At the ML-r2SCAN with HSE06 band edges level, oxygen on the phosphorus site in AlGeP [P3m1, #156] (in the growth that favours it most) (remark: further charges may be stable) shows a defect formation energy at mid-gap of 2.47 eV.
At the ML-r2SCAN with HSE06 band edges level, an oxygen-site vacancy in BaPdP₂O₇ [Imma, #74] (in the growth that favours it most) (remark: further charges may be stable) shows a defect formation energy at mid-gap of 2.08 eV.
According to ML-r2SCAN with HSE06 band edges, titanium on the yttrium site in YBO₂Se [Cmc2₁, #36] (in the growth that favours it most) (remark: further charges may be stable) has a defect formation energy at mid-gap of 1.50 eV.
According to ML-r2SCAN with HSE06 band edges, lanthanum on the calcium site in orthorhombic Ca₂Ge (in the growth that favours it most) (remark: further charges may be stable) has a defect formation energy at mid-gap of 0.07 eV.
According to ML-r2SCAN with HSE06 band edges, Sn on Lu's site in LaPrLuScO6 [P21/c] (in the growth that favours it most) (remark: further charges may be stable) has a defect formation energy at mid-gap of -0.05 eV.
At the ML model of the study of a defect (r2SCAN, against HSE06's band edges) level, hydrogen at an interstitial site in RuSi [P2₁3, #198] (remark: further charges may be stable) shows an energy of formation of the defect with the Fermi energy at the gap centre, in the growth limit that favours it of 1.54 eV.
According to an ML model of the study of a defect (r2SCAN, against HSE06's band edges, with one trapped carrier's self-interaction removed), hydrogen at an interstitial site in ordered Na₁.₅Li₀.₅SnO₃ [C2/m, #12] (remark: further charges may be stable) has an energy of formation of the defect with the Fermi energy at the gap centre, in the growth limit that favours it of 0.27 eV.
According to ML-r2SCAN+rVV10 with HSE06 band edges, interstitial Zn in Zn8Hg4Te9Se3 [Fddd] (in the growth that favours it most) (remark: further charges may be stable) has a defect formation energy at mid-gap of 1.60 eV.
According to ML-r2SCAN with HSE06 band edges, the gallium self-interstitial in GaSb [F-43m, #216] (in the growth that favours it most) (remark: further charges may be stable) has a defect formation energy at mid-gap of 1.75 eV.
At the ML-r2SCAN with HSE06 band edges level, a scandium-site vacancy in Sc₂SiO₅ [Pnnm, #58] (in the growth that favours it most) (remark: further charges may be stable) shows a defect formation energy at mid-gap of 2.50 eV.
At the ML-r2SCAN with HSE06 band edges level, Bi on Pb's site in Rb2Li14Pb3O14 [Immm] (in the growth that favours it most) (remark: further charges may be stable) shows a defect formation energy at mid-gap of 0.25 eV.
At the ML-r2SCAN+rVV10 with HSE06 band edges level, C on Ga's site in GaAlSb2 [I-42d] (in the growth that favours it most) (remark: further charges may be stable) shows a defect formation energy at mid-gap of 3.04 eV.
According to ML-r2SCAN with HSE06 band edges, manganese on the selenium site in CuGaSe₂ [I-42d, #122] (in the growth that favours it most) (remark: further charges may be stable) has a defect formation energy at mid-gap of 1.97 eV.
According to ML-r2SCAN+rVV10 with HSE06 band edges, aluminum on the zinc site in Zn₃BeTe₄ [P-43m, #215] (in the growth that favours it most) (remark: further charges may be stable) has a defect formation energy at mid-gap of 0.59 eV.
According to ML-r2SCAN+rVV10 with HSE06 band edges, a tellurium-site vacancy in MnCd₂Te₃ [Cmc2₁, #36] (in the growth that favours it most) (remark: further charges may be stable) has a defect formation energy at mid-gap of 1.95 eV.
According to ML-r2SCAN with HSE06 band edges, vanadium on the beryllium site in BeO [P4₂/mnm, #136] (in the growth that favours it most) (remark: further charges may be stable) has a defect formation energy at mid-gap of 2.80 eV.